Approximate values from a learned model for materials that may not exist

Calculations on Ca2ZnCu4Ge3 (P-4m2) with ML-r²SCAN yield a spectral width of the indefinite-permittivity range of 0.00 eV.

With ML-r²SCAN, we obtain for Hf2GaSi (Cmcm) a spectral width of the indefinite-permittivity range of 0.00 eV.

Calculations on SrMg4In15 (P4/mmm) with ML-r²SCAN yield a spectral width of the indefinite-permittivity range of 0.00 eV.

With ML-r²SCAN, we obtain for tetragonal CaHfNi4As4 (P4/mmm) a spectral width of the indefinite-permittivity range of 0.00 eV.

Calculations on rhombohedral TiMn2Rh (R-3m) with ML-r²SCAN yield a spectral width of the indefinite-permittivity range of 0.00 eV.

Calculations on tetragonal La2Rh4PdSb3 (P-4m2) with ML-r²SCAN yield a spectral width of the indefinite-permittivity range of 0.00 eV.

Calculations on orthorhombic K3Bi6PtRh3O2 (Cmcm) with ML-r²SCAN yield a spectral width of the indefinite-permittivity range of 0.00 eV.

Calculations on Ba6Zn5In3Ag6 (Pccm) with ML-r²SCAN yield a spectral width of the indefinite-permittivity range of 0.00 eV.

With ML-r²SCAN, we obtain for Zn3In8Re3Ag8 (Pm) a spectral width of the indefinite-permittivity range of 0.00 eV.

With ML-r2SCAN+U, we obtain for rhombohedral MnF3 (R-3c) a spectral width of the indefinite-permittivity range of 0.00 eV.

With ML-r²SCAN, we obtain for orthorhombic Ga18Ir8Pd15Ru (Immm) a spectral width of the indefinite-permittivity range of 0.00 eV.

Calculations on PtInSn2 (P4/mmm) with ML-r²SCAN yield a spectral width of the indefinite-permittivity range of 0.00 eV.